Rough figures, taken from calculations and perturbed at random

When Ti on Hf's site next to interstitial O in HfO2 (Pca21) is calculated with approximate HSE06 hybrid DFT, the (-2/-3) level relative to the valence band maximum is 4.19 eV.